Approximate values: calculated results with some random noise added.

The approximate r2SCAN functional places the E(d = 4.83 Å) − E(nearest pair) for q = +1 (lowest found) for a vacancy–In defect pair (V(O)–In(Sn)) in rutile SnO₂ at 0.54 eV.
Property: 3D migration barrier; system: Cᵢ migration in tetragonal TiSrO₃ (I4/mcm, q = +4); approximate r2SCAN value: about 2.0 eV.
Evaluating the segregation energy from bulk In₀.₅Al₀.₅P for B in place of Al, Ga or In at the interface of In0.5Al0.5P on In0.5Ga0.5P(001) (1.55×10¹⁴ per cm²) with approximate HSE06 gives -0.07 eV.
The 3D migration barrier that approximate HSE06 assigns to Beᵢ migration in ordered zinc-blende SiGe (F-43m, q = +2) is about 0.20 eV.
In the case of a Se–In defect pair (Se(As)–In(Ga)) in ZB GaAs, the binding energy of the complex (> 0 is attractive) for neutral defects from approximate HSE06 is about -0.08 eV.
Property: conduction band lineup (KNbO₃ measured from AgNbO₃); system: the AgNbO₃/KNbO₃ interface grown on AgNbO₃(001) (remark: this method failed a lab check: barrier for electrons); approximate dielectric-dependent hybrid + spin-orbit coupling value: about -0.28 eV.
We report the approximate r2SCAN 3D migration barrier for the In–vacancy pair moving on the C sublattice in diamond-cubic C (Fd-3m, q = +1) (remark: At the highest saddle the closed shell isn't the lowest electronic state) as about 11.4 eV.
If approximate HSE06 is used for Zn on Ga's site next to Zn on Ga's site in zinc-blende GaSb (F-43m), the resulting binding energy of the complex (> 0 is attractive) for neutral defects is -0.1 eV.
Based on approximate HSE06, the binding energy of the complex (> 0 is attractive) for neutral defects for a S–S defect pair (S(N)–S(N)) in hexagonal GaN is estimated at about -0.43 eV.
With approximate HSE06, the binding energy of the complex (> 0 is attractive) for Cl(O)[1+] + Sr(Zr)[0] ⇌ (Cl(O)-Sr(Zr))[1+] for Cl on O's site next to Sr on Zr's site in monoclinic ZrO2 (P21/c) (remark: Cl_O–Sr_Zr(+1) has rearranged away from the named sites; the host may rearrange around Cl_O–Sr_Zr(+1); the host may rearrange around Sr_Zr(0)) is about 0.75 eV.
Modelling 1L-MoSTe/1L-MoₓW₁₋ₓS₂ (x = 0.25) with approximate r²SCAN+rVV10 with HSE06 band edges, one finds that the conduction band lineup (MoSTe measured from Mo₀.₂₅W₀.₇₅S₂) is 0.6 eV.
The approximate r2SCAN number for the segregation energy per point defect of a Σ3(112) grain boundary in Mo with C at interstitial site 1 is -1.6 eV.
